Estimates, from a fitted model

Columns: ML-estimated Debye temperature [K]; ML-estimated volume modulus [GPa]; ML-estimated enthalpy of formation from the elements [eV/atom]
DyOs2, 266 224 -0.28
ScPtBi, 234 120 -1.01
GdInSn, 212 58 -0.63
YCo6Si6, 620 187 -0.59
La3OSb5, 213 63 -1.50
Cd2Ge3Pt, 250 92 -0.20
BaNi2, 177 60 -0.06
Sr2Mn3Nb4Sb2O12, 369 109 -2.47
Cs2Pt3O4, 153 38.6 -0.92
KAl0.98Ga0.02C, 475 60 -0.05
SbPd2, 192 132 -0.50
SrB3Au, 436 129 -0.40
Pd0.29Pt0.71, 252 261 -0.01
NaP2Ge2, 314 39.8 -0.29
BaO1.5744S0.3936, 278 64 -2.72
CeIn1.43Cu0.57, 210 63 -0.53
YbAgPd4, 249 142 -0.48
Sr5As3, 229 40.5 -1.19
Pr3GdZn6, 226 56 -0.41
Cd0.02In1.98O3, 415 180 -1.90
LaInNi2, 233 74 -0.39
OsP, 376 263 -0.40
Cr1.97Al0.03F5, 384 36.1 -2.85
C4Cl9Eu8O7, 227 42.0 -2.48
BaCeSi3, 299 57 -0.68
HfNbLu0.6Yb0.4, 186 80 -0.06
Lu2Ni2Sn4Pd8W, 224 143 -0.64
Ca2SbH3O6, 446 71 -2.10
Rb2La2Y2SiO9, 387 95 -3.40
Nb20.3Ta0.1Ru5.7Si3.9, 416 229 -0.40
CaRu4Sb12, 269 100 -0.32
RbNi4As3O12, 438 89 -1.53